Surrogate-model predictions (not simulated directly)

[ML-r2SCAN] tetragonal Ti2WAu [P4/mmm]: elastic constant (C66) = 62 GPa
[ML-r2SCAN] Mo3B [Cmcm]: elastic constant (C66) = 131 GPa
[ML-r2SCAN] monoclinic La2Ag3Mn [Cm]: elastic constant (C66) = 19 GPa
[ML-r2SCAN] monoclinic WNb6Mo2 [C2/m]: elastic constant (C66) = 43 GPa
[ML-r2SCAN] monoclinic La2Ta3Si4 [P21/c]: elastic constant (C66) = 92 GPa
[ML-r²SCAN+U] NaCuPt2O6 [Cmmm]: elastic constant (C66) = 99 GPa
[ML-r2SCAN] KCu2(SeO4)2(OH)2 [C2/m]: elastic constant (C66) = 18 GPa
[ML-r²SCAN+rVV10] Ho2SnO [P4/nmm]: elastic constant (C66) = 87 GPa
[ML-r2SCAN] tetragonal CoGa3Al4 [I4/mmm]: elastic constant (C66) = 42 GPa
[ML-r2SCAN] tetragonal Sr8Rh5C12 [I-42m]: elastic constant (C66) = 17 GPa
[ML-r2SCAN] tetragonal La3Cr2Au [P4/mmm]: elastic constant (C66) = 24 GPa
[ML-r²SCAN+rVV10] Al4CuGe3Te12 [I4cm]: elastic constant (C66) = 15 GPa